Values estimated by a neural network for real and hypothetical materials (not simulated directly):

- melt-quenched amorphous B0.82Ge0.15Ti0.03O1.59: ML-r2SCAN with HSE06's shift (remark: a learned potential made the glass; this method failed a lab check) estimated E_Tauc 5.8 eV
- Ta3SnC2S2 (Cmmm): ML-r2SCAN meta-GGA bulk modulus K 116 GPa
- orthorhombic ClF3 (Pnma, orthorhombic): ML-r2SCAN+rVV10 m_h 6 m_e
- monoclinic PtNi2Bi2 (P21/m, monoclinic): ML-r2SCAN meta-GGA estimated energy band gap 0.0 eV
- melt-quenched amorphous Zr0.74Sr0.19Ta0.07O1.845: ML-r2SCAN+rVV10 (remark: a learned potential made the glass) energy of formation -3.6 eV/atom
- trigonal Sr3Ti2Nb9Rh3Au2 (P3m1, trigonal): ML-r2SCAN meta-GGA Drude plasma frequency 2.8 eV
- (0001)-oriented trigonal Y4OsNCl2 surface (P-3m1, trigonal): ML-r2SCAN meta-GGA surface energy σ 0.4 J/m²
- Re(0001) in contact with In2O3(0001) (corundum structure): ML-r2SCAN+rVV10 (remark: this method failed a lab check) W_sep 1.5 J/m²
- interface of β-Al0.25In0.25Ga1.5O3 with β-AlGaO3, strained to β-AlGaO3 (001): an ML model of a dielectric-dependent hybrid with spin–orbit coupling (remark: this method failed a lab check) electron barrier from β-Al0.25In0.25Ga1.5O3 into β-AlGaO3 1.0 eV
- (1 1 0)-oriented orthorhombic La3AlPo6 surface (Cmc21, orthorhombic): ML-r2SCAN meta-GGA valence band maximum below the vacuum level 4.6 eV
- Au(110) contact to Bi2MoO6(110): ML-r2SCAN+rVV10 with HSE06 band edges (remark: this method failed a lab check) electron barrier height 0.5 eV
- melt-quenched amorphous HfAlYOxNy (Hf:Al:Y = 36:36:28, O:N = 68:32): ML-r2SCAN+rVV10 (remark: a learned potential made the glass) dens. 6.4 g/cm3
- MgZrAl2 (P4/mmm), (111) surface: ML-r2SCAN meta-GGA *OH adsorption energy ΔE from r2SCAN -1.8 eV
- rhombohedral Sr4Mg3Zn2As6 (R-3, rhombohedral), substitutional Li on the Mg site: ML-HSE06 hybrid DFT (remark: further charges may be stable) (+/0) donor level above the valence band 0.0 eV
- (0001)-oriented rhombohedral Mg2Ga3IrO8 surface (R-3m, rhombohedral): ML-r2SCAN meta-GGA surface energy σ 1.6 J/m²
- monoclinic BeAt2O6 (P21, monoclinic): ML-r2SCAN meta-GGA static dielectric constant κ 12
- (0001)-oriented trigonal YAl2Si2 surface (P-3m1, trigonal): ML-r2SCAN meta-GGA surface energy σ 0.9 J/m²
- interface of PbZrxTi1−xO3 (x = 0.5) with LaxBi1−xGaO3 (x = 0.5), strained to BaTiO3 (001): an ML model of a dielectric-dependent hybrid with spin–orbit coupling (remark: this method failed a lab check) electron barrier from PbZr0.5Ti0.5O3 into La0.5Bi0.5GaO3 0.6 eV
- tetragonal LiSrGa2AlN4 (P42/m, tetragonal): ML-r2SCAN+rVV10 m_h 1.4 m_e
- melt-quenched amorphous Hf0.36La0.35Al0.29O1.68: ML-r2SCAN with HSE06's shift (remark: a learned potential made the glass; this method failed a lab check) estimated E_Tauc 5.6 eV
- triclinic Sr7GaV8O16 (P-1, triclinic): ML-HSE06 hybrid DFT estimated energy band gap 1.2 eV
- monoclinic GeSnOS2 (P21, monoclinic): ML-r2SCAN meta-GGA (remark: without LO-TO splitting) ω_max(Γ) 689 1/cm
- monoclinic Rb3P15Se19 (P21/m, monoclinic): ML-r2SCAN meta-GGA bulk modulus K 11 GPa
- Fm-3m LuS(100) on P21/c Ca3WO6(010): ML-r2SCAN+rVV10 with HSE06 band edges (remark: this method failed a lab check) electron barrier height 0.2 eV